Estimates, from a fitted model

Columns: ML-estimated Debye temperature [K]; ML-estimated mean atomic volume [Å³ per atom]; ML-estimated bulk modulus K [gigapascals]; ML-estimated enthalpy of formation [eV/at.]; ML-estimated thermal conductivity [W/(m K)]
Zr2Co0.39Fe0.61: 250 18.86 100 -0.24 7.5
Eu3Sr4Sb4 (I-43m, #217): 190 35.9 35 -1.17 1.27
Zr0.14Ti0.86Al3: 640 16.07 100 -0.41 38.1
HfAlRh2: 330 15.22 210 -1.09 33.0
F: 160 15.15 4.0 -0.22 2.33
F(GeOs)2: 270 14.98 160 -0.50 7.6
Mg0.31V0.69 (P42/mnm, #136): 390 16.08 110 0.08 12.1
Co4Ir7As6: 270 13.75 210 -0.24 6.8
SrCrFeAs2 (I4/mmm, #139): 250 19.89 60 -0.62 2.86
B2La: 530 14.05 130 -0.55 30.1
DyTlCu4: 270 15.72 100 -0.24 1.88
MgGeP2: 400 21.9 71 -0.41 21.5
Nb4GaNi: 380 16.32 190 -0.25 12.5
Ca2BaAs2: 250 32.5 36 -1.35 3.05
SrMn2S2O (Pmmn): 310 19.21 61 -1.80 1.84
TiNi2O4: 580 10.27 180 -2.13 6.1
Mn0.85Hf0.15 (Fm-3m, #225): 390 13.64 120 -0.12 8.3
B2N3Ni2Y3: 440 12.34 160 -1.27 17.3
SrFe2Bi2: 170 24.0 48 -0.19 2.76
Co3Mo0.98Mn0.02: 510 11.70 230 -0.04 12.2
Nb5Pt2H9: 340 9.16 170 -0.29 19.1
Ti3Mn7: 460 13.19 140 -0.28 9.5
Pr2Cr2C3: 360 14.51 140 -0.36 5.7
FeN2: 760 8.07 230 0.14 47.2
LiAl2AgPdRu: 330 14.58 130 -0.50 28.6
LaHfRu: 190 23.4 75 -0.43 7.2
RbTcBr5: 120 32.5 12 -1.03 0.64
Ba3In4Ga7: 250 25.1 47 -0.43 23.2
CeNb4F12: 330 13.72 68 -3.17 2.00
HoTiNbMoPd: 270 18.25 140 -0.34 19.3
Co0.9Ni0.1: 450 11.19 180 -0.02 92
SrGe3Au: 260 21.3 76 -0.41 28.1